Approximate values: calculated results with some random noise added.

In the case of Br as an interstitial at the interface of Ge on Si0.25Ge0.75(001) (0.79×10¹⁴ per cm²) (remark: the alloy is an ordered stand-in), the E(impurity at interface) − E(impurity in bulk Ge) from approximate r2SCAN meta-GGA is -0.1 eV.
Going by approximate HSE06 hybrid DFT, the association energy (energy cost of separating the pair) for neutral pair from neutral constituents for the Be_B–C_N center in h-BN should be about 0.2 eV.
Density functional theory with approximate r2SCAN meta-GGA puts the interfacial segregation energy relative to bulk Si0.5Ge0.5 for Al substituting for Ge or Si at the interface between Si0.5Ge0.5 and the Ge(001) substrate (sheet concentration of 0.78×10¹⁴ atoms/cm²) (remark: the alloy is an ordered stand-in) at about -0.2 eV.
For As in a void on the film side of the a-Ti0.62(Si,Ge)0.38/Si0.5Ge0.5 interface (sample 4, site 1, coordinated by 4 Ti, 2 Ge and 1 Si), the approximate HSE06 + spin-orbit coupling dopant segregation energy referenced to the bulk is about -0.62 eV.
Modelling Pmc21 AlGaN2(010) [wurtzite (10-10)] on P-421m BaS3(001) with approximate r2SCAN+rVV10 with HSE06 band edges, one finds that the hole barrier from the film into the substrate is -0.8 eV.
The approximate r2SCAN meta-GGA functional places the migration barrier in all three dimensions for vacancy-mediated silicon diffusion on the zinc sublattice in ZnTe (charge state 0) at about 2.16 eV.
The approximate r2SCAN meta-GGA activation energy for diffusion for vacancy-mediated zinc diffusion on the rhodium sublattice in Rh is 4.0 eV.
Going by approximate HSE06 hybrid DFT, the metastable transition level ε(+2/+1) measured from the VBM for the F_O–V_O center in hafnon (HfSiO4) should be 2.29 eV.
